Calculated results with some random noise added

monoclinic HfO$_2$ (space group P2$_1$/c), F$_\text{i}$-C$_\text{O}$ complex by approximate HSE06 hybrid DFT (remark: C_O–F_i can rearrange into a lower defect; F_i can rearrange into a lower defect) -> binding energy E$_b$ (positive if bound) for Fermi level at the conduction band minimum -0.17 eV